# Neural-network predictions

We ran ML-r²SCAN on a dilute Zr solute in Sn (space group I41/amd) and found that its solution energy referenced to the solute's elemental chemical potential is 0.24 eV. When Fe2Cu(TeO3)2 (space group C2/m) is calculated with ML-HSE, the estimated band gap is 2.02 eV. We ran an ML model of the study of adsorption in HSE06 (starting from r²SCAN's structures) on the (10-17) facet of rhombohedral V3Na2Br8 (space group R-3m, No. 166) and found that its S adsorption energy (HSE06) is 0.07 eV. When an a-Al0.6P0.4O1.9/4H-SiC stack is calculated with ML-r²SCAN with hybrid band edges (remark: a learned potential made the glass; this method failed a lab check), the conduction-band offset ΔEc (Al0.6P0.4O1.9 relative to 4H-SiC) is 2.56 eV. We ran ML-r²SCAN on glassy silicon-hydrogen (88 at.% Si and 12 at.% H, 2.182 g/cc) (remark: a learned potential made the glass) and found that its total dielectric constant (electronic + ionic) is 14.9. We ran ML-r²SCAN on Cr in Cu at 900 K and found that its free energy change per solute atom on segregation from the bulk to grain boundaries is -0.30 eV. When ZnO(0001) covered by YPt3 is calculated with ML-r²SCAN, the interface energy is -0.53 J m-2. When Au(111) on TiAl-ended Ti3AlC(001) is calculated with ML-r²SCAN+rVV10 (remark: this method failed a lab check), the interfacial cleavage energy is 3.24 J m-2.